The numbers that follow are not calculations or measurements: all are machine-learned estimates of what the specified method would give. Some random noise has been added.

Entry for the Co-on-Al substitution with La on the Al sublattice as its nearest neighbour in θ-Al2O3: estimated HSE06 neutral complex binding energy = 0.6 eV.
The entry for a defect pair in monoclinic ZrO2 with an extra Mn atom between lattice sites next to an interstitial F atom records the estimated HSE06 association energy (energy released on pairing, with all species neutral) as about 3.9 eV.
Modelling As substituting for O and Sb occupying one O site in adjacent positions in the Al2O3 (C2/m) lattice with estimated HSE06, one finds that the association energy (energy released on pairing, with all species neutral) is 0.23 eV.
Here the binding energy (drop in energy from two distant neutral defects to one neutral pair) for Ru at an interstitial site next to the Si_N substitutional defect in GaN is given by estimated HSE06 as 3.1 eV.
The predicted pair stabilization energy (energy saved by combining two neutral defects into a neutral complex) for a defect pair in Si2N2O with a single Ru interstitial next to the Sc interstitial, using estimated HSE06, is about 2.3 eV.
The entry for an interstitial Fe atom paired with interstitial Cl at nearest-neighbour distance in ZnTe (F-43m) (remark: all defects neutral) records the estimated HSE06 binding energy as about 2.1 eV.
Within the estimated HSE06 approximation, the neutral binding energy (referenced to the two isolated neutral defects, positive if pairing is favoured) for substitutional Ga on the N site with the F interstitial as its nearest neighbour in orthorhombic Si2N2O takes the value 2.5 eV.
Estimated HSE06 | zinc-blende GaP in which a vacancy left by a missing Ga atom has captured a single Hf interstitial | neutral-pair binding energy | 5.6 eV
The estimated HSE06 number for the pair binding energy of a single Na interstitial immediately neighbouring the Cl_i defect in zinc-blende ZnS (remark: all defects neutral) is 3.78 eV.
Going by estimated HSE06, the binding energy (energy released when two neutral defects form a neutral pair) for the 1NN complex of the Zn interstitial with an interstitial Al atom in β-Si3N4 should be about 2.1 eV.
